Calculated results with some random noise added

Compound	Symmetry	Case	Method	Remark	Result
TiO2	P42/mnm	Sr_Ti–V_Ti pair [-6], rutile	approximate r2SCAN	The guest and the vacancy have formal charges of one sign, so they may repel, and be kept together only by the definition	migration energy (in all three dimensions) 2.59 eV
tetragonal SrTiO3	-	V_O-V_Sr pair	approximate HSE06	sensitive to the host's soft mode; the perfect host can distort, which the reference lacks; the host may rearrange around v_O–v_Sr(+2)	transition level below conduction band (+2/0) 2.48 eV
4H-SiC	-	single B atom replacing C and the Sc_Si substitutional defect side by side	approximate HSE06	B_C–Sc_Si can rearrange into a lower defect	pair binding energy at total charge -2 -0.93 eV
Ga2O3	C2/m	interstitial P diffusion, β-phase, charge +5	approximate r2SCAN	In r2SCAN a form with the displaced host atom further from the guest, or the host further rearranged, lies up to 0.2 eV below the lowest compact form	energy barrier for diffusion (excluding formation) (along [0 1 0]) 2.84 eV
monoclinic HfO2	-	complex of an extra, interstitial N atom and an extra, interstitial N atom	approximate HSE06	-	+4/+2 level relative to the VBM 1.38 eV
CuAu-I ordered InGaAs2	P-4m2	Be on Ga's site next to a vacancy of In, an ordered alloy	approximate HSE06	Be_Ga–v_In(-3) can rearrange into a lower defect; Be_Ga–v_In can rearrange into a lower defect; at or just beyond a band edge in HSE06	-2/-3 level, VBM-referenced 0.46 eV
zinc-blende GaAs	-	Be on Ga's site next to Cu on Ga's site	approximate HSE06	-	transition level above valence band (-2/-3) 0.54 eV
zinc-blende BN	-	C on B's site next to C on B's site	approximate HSE06	-	stabilization energy of the pair in C_B(+1) + C_B(+1) → C_B–C_B(+2) -0.76 eV
beta-Si3N4	-	Al_Si-H_i pair	approximate HSE06	-	defect-pair binding energy for Al_Si(-1) + H_i(+1) → Al_Si–H_i(0) 0.84 eV
C-type Sc2O3	-	V_O-V_O pair	approximate HSE06	-	binding energy of the pair in charge state +3 -0.57 eV
GaSb	-	In interstitial in the +1 charge state, zinc-blende	approximate r2SCAN	-	energy barrier for diffusion (excluding formation) (in all three dimensions) 1.22 eV
rhombohedral LaAlO3	R-3c	N_O substitutional defect paired with a vacant O site at nearest-neighbour distance	approximate HSE06	-	ε(0/-1) above the valence band maximum 4.15 eV
baddeleyite (ZrO2)	-	nearest-neighbour pair of Ge substituting for Zr and Ta on the Zr sublattice	approximate HSE06	-	binding energy (positive if they attract) (Fermi level at the host's own trapped hole's level) -0.08 eV
germanium	-	complex of gallium in place of one germanium atom and phosphorus replacing a germanium atom	approximate HSE06	-	neutral-state association energy 1.12 eV
WS2	P63/mmc	Cl migration by the interstitial mechanism, bulk 2H, charge +1	approximate HSE06	-	migration barrier (within the (0 0 1) plane) 0.21 eV
silicon	-	nearest-neighbour configuration of an interstitial F atom and substitutional Sb on the Si site	approximate HSE06	-	neutral complex dissociation energy 1.05 eV
zinc-blende CdTe	-	Br on Te's site next to a vacancy of Cd	approximate HSE06	-	binding energy (positive if they attract) (Fermi level at the valence band's top) 0.56 eV
SnO2	P42/mnm	migration of interstitial N, rutile, charge +1, unpaired electrons: 2	approximate HSE06	If the spin changes on the way, to 0 unpaired electrons, the barrier in r2SCAN could be as low as 1.06 eV; If the spin changes on the way, to 0 unpaired electrons, the barrier in HSE06 could be as low as 1.03 eV	long-range migration barrier (along [1 -1 0]) 1.92 eV
corundum (Al2O3)	-	C on Al's site next to C on Al's site	approximate HSE06	C_Al–C_Al(-4) may not be converged; the host may rearrange around C_Al(-3)	fixed-charge binding energy for C_Al(-3) + C_Al(-1) → C_Al–C_Al(-4) 4.97 eV
hafnon, HfSiO4	-	interstitially diffusing Co carrying total charge +1, unpaired electrons: 2	approximate r2SCAN	By the program's test, r2SCAN's top is a crossing of two electronic states, and not a smooth saddle	migration energy (along [0 0 1]) 0.52 eV
diamond (C)	-	Al-on-C substitution paired with substitutional Mg on the C site at nearest-neighbour distance	approximate HSE06	-	stabilization energy of the pair in Al_C(-1) + Mg_C(0) → Al_C–Mg_C(-1) 3.74 eV
alpha-SnO	-	interstitial H beside a Ga_Sn substitution	approximate HSE06	-	binding energy (positive if they attract) (between neutral defects) 2.39 eV
crystalline InGaZnO4, with Ga and Zn ordered in rows	-	V_In defect with Ga substituting for Zn as its nearest neighbour	approximate HSE06	Ga_Zn–v_In(+2) can rearrange into a lower defect; the host may rearrange around Ga_Zn–v_In(+2); a lower state of Ga_Zn–v_In(+2) may be missing; the host may rearrange around Ga_Zn–v_In(+1); Ga_Zn–v_In can rearrange into a lower defect	+2/+1 level, VBM-referenced 0.54 eV
wurtzite GaN	-	substitutional germanium on the gallium sublattice paired with tin substituting for gallium	approximate HSE06	at or just beyond a band edge in HSE06	transition level for +2/0 relative to the VBM 3.07 eV
alpha-quartz SiO2	-	C at a site normally held by Si directly beside a single N atom replacing O	approximate HSE06	-	energy gain upon C_Si(0) + N_O(-1) → C_Si–N_O(-1) 0.48 eV
bixbyite In2O3	-	complex of aluminum substituting for indium and magnesium on the indium site	approximate HSE06	the host may rearrange around Al_In–Mg_In(+1)	binding energy (positive if they attract) (Al_In(+1) + Mg_In(0) → Al_In–Mg_In(+1)) 0.16 eV
zinc-blende InP	-	Cd on In's site next to O on P's site	approximate HSE06	-	E_B (neutral) 1.67 eV
hexagonal La2O3	-	Fe_int in the +3 charge state, unpaired electrons: 5	approximate HSE06	The lowest form's or the saddle's largest moves, in the smaller cell and then in HSE06, add up to over 0.8 Å, so HSE06's value is less sure	migration energy (within the (0 0 1) plane) 0.64 eV
wurtzite ZnO	-	Mg_Zn-Mg_Zn complex	approximate HSE06	-	binding energy for all-neutral constituents -0.29 eV
Y2O3	-	Au_i with charge -1, bixbyite	approximate r2SCAN	-	long-range migration barrier (in all three dimensions) 1.52 eV
BeO	P63mc	Ca on interstitial sites [+2], wurtzite	approximate r2SCAN	r2SCAN's barrier changed by +0.30 eV from the smaller supercell to the larger, so it may not be converged in the cell's size	long-range migration barrier (within the (0 0 1) plane) 1.71 eV
Hf0.5Zr0.5O2 in hafnia's polar orthorhombic form, with Hf and Zr in alternate (001) planes	-	complex of substitutional La on the Hf sublattice and a Sr_Hf substitution	approximate HSE06	the host may rearrange around La_Hf–Sr_Hf(-1)	ε(0/-1) − E_V 1.11 eV